Estimated by a model fitted to DFT

{"formula": "HfO2", "sg": "Pca21", "case": "N on O's site next to a vacancy of Hf", "xc": "estimated HSE06", "remark": "shallow levels aren't counted", "(-1/-3) level measured from the valence band maximum [eV]": 2.95}
{"formula": "bulk hexagonal BN", "case": "Al in place of one B atom next to Mn replacing a B atom", "xc": "ML-estimated HSE06", "remark": "shallow levels aren't counted", "0/-1 level below the conduction band minimum [eV]": 2.34}